hexagonal Al₃NiY₃Si₂ in P-62m, no. 189 by ML-r²SCAN → reflectance at 650 nm 50.5 %
hexagonal PdFeZr in P-62m, no. 189 by ML-r²SCAN → C_abs/V of a small sphere in water (700–1350 nm) 4.59 μm²/μm³
monoclinic Al₂SiO₅ in C2/c, no. 15 by ML-r2SCANh, of the electrons alone, at long wavelengths → birefringence δ 0.019
orthorhombic Zn₂Ca₅O₄ in Cmce, no. 64 by ML-r²SCAN → high-frequency edge of the phonon DOS 520 cm-1
rhombohedral La₃BiTe₆ in R-3m, no. 166 by ML-r2SCAN and r2SCAN+rVV10 → birefringence δ 0.166
cubic Ru₁₂CrSi₆ in I-43d, no. 220 by ML-r²SCAN → product of resistivity and mean free path 20.8 ×10⁻¹⁶ Ω m²
C14H10N6 in P-1 by ML-r2SCAN + SOC → SOC-induced valence-band spin splitting 0.00 meV
rhombohedral VIn₂O₄Br₂ in R3m, no. 160 by ML-r2SCAN+U+rVV10 shifted to the HSE06 gap → direct absorption edge (α = 10 μm⁻¹) 4.46 eV
monoclinic NbLa₂C₂ in C2/m, no. 12 by ML-r²SCAN → resistivity × MFP, worst axis 39.4 ×10⁻¹⁶ Ω m²
rhombohedral NiTa₂N in R-3m, no. 166 by ML-r²SCAN → modulus of elasticity in tension 265 GPa
triclinic InPSeS₃ in P1, no. 1 by ML-r²SCAN → phonon free energy Fph(50 K) 42.3 meV atom⁻¹
hexagonal AgNiSr in P-6m2, no. 187 by ML-r²SCAN → plasmonic quality factor −ε1/ε2 at 633 nm 0.17
orthorhombic ZnPt₆Ni₅ in Cmmm, no. 65 by ML-r²SCAN → reflectance at 550 nm 65.2 %
tetragonal SrTa₂ReSi₂B₂Pt₈ in P4/mbm, no. 127 by ML-r²SCAN → CIELAB lightness 77.2
hexagonal Sc₂Nd₃Na₃GeS₁₁ in P6₃, no. 173 by ML-r²SCAN → unsigned hydrostatic piezo coefficient dh 8.05 pC/N
triclinic IrSn₂TlF₈ in P-1, no. 2 by ML-r2SCAN+U shifted to the HSE06 gap → direct absorption edge (α = 10 μm⁻¹) 4.19 eV
(102)-oriented tetragonal GaInAg₂S₄ surface in I-4, no. 82 by ML-r2SCAN+rVV10 → E − E_VBM of occupied surface states 0.233 eV
cubic PtRu₂Ga₂MnSr in F-43m, no. 216 by ML-r²SCAN → luminous transmittance of a 10 nm thick film 24.3 %
hexagonal Pt₃Mg₂Hf₃ in P6₃/mcm, no. 193 by ML-r²SCAN → imaginary part of the relative permittivity at 633 nm 22.5
Cu₃VS₄(110) on top of AlF₃(10-14), lattice match 3 by ML-r2SCAN+rVV10 with HSE06 band edges → Ec(Cu₃VS₄) - Ec(AlF₃) -2.03 eV
rhombohedral TiAl₃InSe₈ in R3m, no. 160, T = 300 K by ML-r²SCAN → constant-volume volumetric heat capacity ρc_v 1.62 MJ/(m³ K)
triclinic InPSe₃S in P1, no. 1 by ML-r2SCAN+rVV10 and r2SCAN → max. piezo charge constant d (shear mode) 14.4 pC/N
MgGaIO6 in P321, (11-21) surface by ML-r²SCAN → E − E_VBM of occupied surface states 1.04 eV
NH4AlGeO4 in Pna21, (010) surface by ML-r²SCAN → estimated surface bandgap Eg 4.41 eV